ML estimates for possibly hypothetical materials.

When Ag(110)/h-BN monolayer is calculated with ML-r²SCAN+rVV10, the work of separation without relaxation is 0.39 J/m2. We ran ML-r²SCAN+rVV10 with HSE06 band edges on V2O5(001) covered by TiAl(101) and found that its n-SBH is 0.33 eV. We ran ML-r2SCAN on orthorhombic Na2Hg(BrO3)2(NO3)2 (#58) and found that its me* is 1.74 m_e. When rhombohedral RbScTe2 (#166) is calculated with ML-HSE06, the predicted Eg is 1.54 eV. When hexagonal La(0001) covered by Mg2NF(101) is calculated with ML-r²SCAN+rVV10 (remark: this method failed a lab check), the interfacial work of separation is 1.27 J/m2. When the β-Al0.5In0.25Ga1.25O3/β-AlGaO3 heterojunction on a (010) β-Al0.5Ga1.5O3 substrate is calculated with an ML model of a dielectric-dependent hybrid+SOC (remark: this method failed a lab check), the band offset VBM(β-Al0.5In0.25Ga1.25O3) − VBM(β-AlGaO3) is 0.13 eV. When a monoclinic Nb6CP2(10-1) slab (#12) is calculated with ML-r2SCAN, the electron work function is 3.93 eV. We ran ML-RPBE on a monoclinic AgCdInPo3(021) slab (#8) and found that its RPBE adsorption energy of H is 0.78 eV. We ran ML-r2SCAN on MgSiO3 (C2/m) and found that its hole eff. mass is 4.1 m_e. When triclinic ZnAl2TeSe3 (#1) is calculated with ML-r²SCAN and r²SCAN+rVV10, the static k value is 8.8. When the Ga–Te exchange defect in monoclinic Ga2Te (#6) (charge: 0) is calculated with ML-r²SCAN+rVV10, the ΔE for site exchange of a nearby atom pair is 0.81 eV. When a TiO2(112) (I4_1/amd)/Sc2S3(001) stack is calculated with ML-r²SCAN+rVV10 with HSE06 band edges, the band offset VBM(TiO2) − VBM(Sc2S3) is -2.26 eV.